Machine-learning estimates, not calculations

1. Pnma Ir2Si(010) on P63/mmc Er(0001): ML-predicted r2SCAN+rVV10 W_sep 4.5 J m⁻²
2. V2AlC(10-10) [P63/mmc]/B6P(10-11) [R-3m] junction: ML-predicted r2SCAN+rVV10 (remark: this method failed a lab check: work of separation) W_sep 2.1 J m⁻²
3. P63/mmc Hf(10-11) on R-3m Bi2GeTe4(0001): ML-predicted r2SCAN+rVV10 (remark: this method failed a lab check: work of separation) W_sep 2.1 J m⁻²
4. Os(0001) bonded to ZnAl2O4(001): ML-predicted r2SCAN+rVV10 (remark: this method failed a lab check: a work of adhesion's change between two substrates) W_sep 1.1 J m⁻²
5. V3B2(201) [P4/mbm]/CsAu(110) [Pm-3m] junction: ML-predicted r2SCAN+rVV10 (remark: this method failed a lab check: work of separation) W_sep 1.4 J m⁻²
6. YSi(010) [Cmcm]/V6Si5(011) [Ibam] junction: ML-predicted r2SCAN+rVV10 W_sep 2.5 J m⁻²
7. ZrN(100) [Fm-3m]/FeSn(10-10) [P6/mmm] junction: ML-predicted r2SCAN+rVV10 W_sep 1.7 J m⁻²
8. Cr2AlC(10-10) [P63/mmc]/NbBO4(100) [I41/amd] junction: ML-predicted r2SCAN+rVV10 (remark: this method failed a lab check: work of separation) W_sep 1.2 J m⁻²